Output of a DFT surrogate for known or invented materials

SnS₂ monolayer supported on Cu(111)
functional: ML-r2SCAN+rVV10 with HSE06 band edges
remark: this method failed a lab check
φ_Bn: 0.25 eV